Estimated by a model fitted to DFT

ML-estimated HSE06 hybrid DFT predicts that Au<sub>i</sub> migration in cadmium(II) telluride (1+ charge state) has a migration barrier of 0.5 eV.
surrogate HSE06 hybrid DFT predicts that Sb<sub>i</sub> migration in monoclinic zirconium(IV) oxide in P2<sub>1</sub>/c, monoclinic (1+ charge state) has a migration barrier of 2.2 eV.
surrogate r2SCAN meta-GGA predicts that Pt<sub>i</sub> migration in elemental silicon (1+ charge state) has a migration barrier of 0.33 eV.
ML-estimated HSE06 hybrid DFT gives Cr migration by the interstitial mechanism in HfO2 in P21/c (monoclinic, charge 0) a migration barrier of 2.64 eV.
surrogate HSE06 hybrid DFT gives Fe migration by the interstitial mechanism in Ga2O3 in C2/m (β-phase, charge 0) a migration barrier of 0.23 eV.
surrogate r2SCAN meta-GGA gives La migration by the vacancy mechanism in Au in Fm-3m (fcc, on Au's site, paired with a vacancy of Au) a migration barrier of 1.16 eV.
ML-estimated r2SCAN meta-GGA predicts that vacancy-mediated Ge diffusion on the Mg sublattice in magnesium monoxide (neutral charge state) has a migration barrier of 2.55 eV.
surrogate HSE06 hybrid DFT predicts that Cu<sub>i</sub> migration in zinc telluride (2+ charge state) has a migration barrier of 0.33 eV.